Estimated by a model fitted to DFT

formula & space group & system & theory & remark & result \\
\hline
polar orthorhombic HfO$_2$ & Pca2$_1$ & pair made of a carbon substitutional on hafnium and a silicon substitutional on oxygen (CHf–SiO) & ML-predicted HSE06 & shallow levels aren't counted & charge-state transition level (+2/0) referenced to the VBM 3.3 eV \\
baddeleyite (ZrO$_2$) & - & pair made of a nitrogen substitutional on oxygen and cobalt in an interstitial position (N$_{\mathrm{O}}$–Co$_{\mathrm{i}}$) & surrogate HSE06 & - & association energy for (N$_{\mathrm{O}}$-Co$_{\mathrm{i}}$)[0] from N$_{\mathrm{O}}$[−1] + Co$_{\mathrm{i}}$[+1] (energy cost of separating the pair) 0.57 eV \\
rhombohedral perovskite LaAlO$_3$ & - & pair made of an arsenic substitutional on aluminum and a silicon substitutional on aluminum (AsAl–SiAl) & estimated HSE06 & - & association energy for Fermi energy at the valence band edge (energy cost of separating the pair) -0.15 eV \\
zinc-blende SiGe & F-43m & N on Ge's site next to Sn on Ge's site, an ordered alloy & ML-predicted HSE06 & - & association energy for (N$_{\mathrm{Ge}}$-Sn$_{\mathrm{Ge}}$)[−1] from N$_{\mathrm{Ge}}$[−1] + Sn$_{\mathrm{Ge}}$[0] (energy cost of separating the pair) 0.28 eV \\